Estimated by a model fitted to DFT

According to ML-estimated HSE, a defect pair of hafnium-site calcium and hafnium-site carbon in baddeleyite-type HfO₂ (remark: shallow levels aren't counted) has a transition level above valence band (+2/+1) of 0.48 eV.

According to ML-estimated HSE, C on Zr's site next to a vacancy of Zr in monoclinic ZrO2 [P21/c] (remark: shallow levels aren't counted) has a transition level above valence band (0/-1) of 1.8 eV.

According to estimated HSE, N on O's site next to Sr on Al's site in theta-Al2O3 [C2/m] has a binding energy (positive if they attract) (Fermi level at mid-gap) of -0.55 eV.

According to ML-estimated HSE, Be on Si's site next to interstitial N in 4H-SiC [P63mc] (remark: shallow levels aren't counted) has a transition level above valence band (0/-1) of 1.41 eV.

At the ML-predicted HSE level, Cd on Ga's site next to interstitial Mn in wurtzite GaN [P63mc] shows a binding energy (positive if they attract) (between neutral defects) of 2.78 eV.

According to ML-HSE, a defect pair of nitrogen-site phosphorus and aluminum-site magnesium in AlN (remark: shallow levels aren't counted) has a transition level above valence band (+2/+1) of 0.8 eV.